compound	space group	functional	remark	result
Ga2 Mg1 P2 Pd15 Sr1	Pnma	ML-r2SCAN	-	RMS Fermi velocity 3.66 ×10⁵ m/s
YbHoFe2Co2Ge4	I4/mmm	ML-r2SCAN	4f moments left out	magnon bandwidth 487 meV